Estimates for ideal, clean interfaces

Mg(0001) on MoN-ended MoN(11−20) (δ-MoN structure); estimated r²SCAN+rVV10 (remark: this method has passed no lab check, and failed one on pairs that react); ideal work of separation (W_sep): 2.35 J/m^2